Machine-learning estimates, not calculations

1. 4H-SiC, pair made of Al on the C site and Al on the C site: surrogate DFT-HSE06 E_b (positive = bound) for Al_C[-] + Al_C[0] ⇌ (Al_C–Al_C)[-] 0.48 eV
2. InGaZnO₄ (space group P2/m), pair made of Be on the In site and Y on the Ga site, an ordered alloy: surrogate DFT-HSE06 E_b (positive = bound) for Fermi level in the middle of the gap 0.37 eV
3. monoclinic HfO2 (space group P21/c), C on O's site next to interstitial Na: surrogate DFT-HSE06 E_b (positive = bound) for Fermi level at the conduction band minimum 0.45 eV
4. alpha-quartz GeO₂ (space group P3₁21), pair made of Ta on the Ge site and a Li interstitial: ML-predicted DFT-HSE06 E_b (positive = bound) for Ta_Ge[+] + Liᵢ[+] ⇌ (Ta_Ge–Liᵢ)[2+] -0.61 eV
5. θ-Al₂O₃, pair made of In on the Al site and a Cl interstitial: ML-DFT-HSE06 E_b (positive = bound) for In_Al[0] + Clᵢ[-] ⇌ (In_Al–Clᵢ)[-] 0.45 eV
6. beta-Si₃N₄, pair made of C on the Si site and S on the N site: surrogate DFT-HSE06 E_b (positive = bound) for C_Si[2-] + S_N[-] ⇌ (C_Si–S_N)[3-] 3.12 eV
7. HfZrO4 (space group Pc), C on Hf's site next to Ge on Zr's site, an ordered alloy: ML-predicted DFT-HSE06 E_b (positive = bound) for C_Hf[0] + Ge_Zr[2-] ⇌ (C_Hf–Ge_Zr)[2-] 1.09 eV
8. low quartz (SiO₂), pair made of Li on the Si site and an O vacancy: ML-estimated DFT-HSE06 E_b (positive = bound) for Li_Si[3-] + V_O[0] ⇌ (Li_Si–V_O)[3-] 0.87 eV
9. α-SnO (space group P4/nmm), Ba on Sn's site next to interstitial H: ML-predicted DFT-HSE06 E_b (positive = bound) for Ba_Sn[0] + Hᵢ[+] ⇌ (Ba_Sn–Hᵢ)[+] 0.24 eV
10. beta-Ga₂O₃ (space group C2/m), pair made of In on the Ga site and a Li interstitial: ML-estimated DFT-HSE06 E_b (positive = bound) for neutral pair from neutral constituents 0.03 eV
11. zincblende Si₀.₅Ge₀.₅ (space group F-43m), pair made of S on the Si site and Sn on the Ge site, an ordered alloy: ML-predicted DFT-HSE06 E_b (positive = bound) for S_Si[0] + Sn_Ge[0] ⇌ (S_Si–Sn_Ge)[0] 0.32 eV
12. h-BN, pair made of Re on the B site and a N vacancy: estimated DFT-HSE06 E_b (positive = bound) for Re_B[-] + V_N[-] ⇌ (Re_B–V_N)[2-] 4.27 eV